# Neural-network predictions for real and hypothetical materials (not simulated directly)

| Crystal | Method | Remark | n-type SBH [eV] |
|---|---|---|---|
| Cmcm BaPd(010) on a Pnma YF3(010) substrate | ML-r2SCAN+rVV10 with HSE06 band edges | this method failed a lab check | 1.9 |